Estimates for ideal, clean interfaces

| crystal | functional | remark | separation work [J/m²] |
|---|---|---|---|
| molybdenum diboride (10-14) [R-3m] grown on aluminum diboride (0001) [P6/mmm] | surrogate r²SCAN+rVV10 | - | 3.15 |
| V3Sb (100) [Pm-3n] grown on Ti5Si4 (001) [P41212] | surrogate r²SCAN+rVV10 | - | 4.68 |
| Pbca HfO2(001) on P42/nmc ZrO2(001) | surrogate r²SCAN+rVV10 | - | 3.49 |
| PdCoO2 (01-12) [R-3m] grown on SrMg2As2 (10-11) [P-3m1] | surrogate r²SCAN+rVV10 | this method failed a lab check: work of separation | 1.08 |